Estimated by a model fitted to DFT

Hf on Ge's site next to Te on O's site in α-quartz GeO2 (P3121) was studied in surrogate HSE06 (remark: shallow levels aren't counted), where its transition level below conduction band (+5/+4) equals 5.32 eV.
Within surrogate HSE06, the -1 state of vacancy-mediated Ru_Si (V_Si partner) in 4H-SiC is found to have a migration barrier of 3.97 eV.
Within estimated HSE06, Fe migration by the vacancy mechanism in SnO2 (P42/mnm) (rutile, on Sn's site, paired with a vacancy of Sn, charge -3) is found to have a hopping barrier for long-range diffusion of 2.88 eV.
Within surrogate HSE06, Se interstitial in the +1 charge state in SiO2 (P3221) (α-quartz) is found to have a migration barrier of 0.69 eV.
Within estimated HSE06, one Ni atom in place of a host Zr atom paired with an empty Zr lattice site at nearest-neighbour distance in monoclinic ZrO2 is found to have a binding energy of the complex formed via Ni_Zr(-2) + v_Zr(0) → Ni_Zr–v_Zr(-2) of 0.84 eV.
The Y_In substitutional defect with Mo on the In sublattice as its nearest neighbour in bixbyite In2O3 was studied in surrogate HSE06, where its complex binding energy with E_F at the host's own trapped hole's level equals 0.11 eV.
Within estimated HSE06, a Zn_i interstitial beside a C atom at an interstitial site in wurtzite ZnO (remark: shallow levels aren't counted) is found to have a location of ε(+4/+3) above the valence band edge of 0.13 eV.
A single Sb atom replacing Mg and Al at a site normally held by Mg side by side in rock-salt MgO was studied in ML-HSE06 (remark: shallow levels aren't counted), where its transition level below conduction band (+3/+2) equals 3.95 eV.
Al occupying one Ga site next to an extra O atom between lattice sites in ZB GaAs was studied in estimated HSE06, where its binding energy (positive if they attract) (Al_Ga(0) + O_i(0) → Al_Ga–O_i(0)) equals 0.31 eV.
Carbon substituting for strontium paired with a germanium atom occupying a titanium site in tetragonal SrTiO3 (I4/mcm) was studied in ML-estimated HSE06, where its binding energy of the neutral pair equals 0.1 eV.
Within surrogate r2SCAN, the +4 state of diffusing Ti interstitials in Cu2O (Pn-3m) (cuprite) is found to have a migration barrier of 0.9 eV.
Within ML-HSE06, a N atom at an interstitial site beside Y at a Hf site in monoclinic HfO2 (P21/c) (remark: shallow levels aren't counted) is found to have a -2/-4 ionization level above the VBM of 3.91 eV.